glassy Sn0.23Se0.34S0.43 was studied in ML-r2SCAN+rVV10 (remark: a learned potential made the glass), where its Young's modulus equals 18.0 GPa.
amorphous Al54Ca35Si11 oxide was studied in ML-r2SCAN+rVV10 (remark: a learned potential made the glass), where its Young's modulus equals 95 GPa.